Estimates, from a fitted model

# ML-estimated band gap [electronvolts]; ML-estimated static dielectric constant
Ba3In2P1.2V2.8O16, 2.92, 11
KI2O5, 3.57, 11
Ba3Sc2Cu2S2O5, 3.00, 18
CuInHoSe4, 1.18, 14
Au4ZnTl2S4, 1.63, 18
Y0.32Tb0.68CrO3 (space group Pnma, orthorhombic), 3.08, 18
W2Y3N7, 1.84, 20
CsPbBr1.07Cl1.93, 2.70, 25